MnS₂ in Fmmm, No. 69 was studied in ML-PBEsol+U, of the electrons alone, at long wavelengths, where its birefringence equals 1.59.

Ba3Ta3N7 in P2/c was studied in ML-hybrid DFT (HSE06), where its birefringence equals 0.12.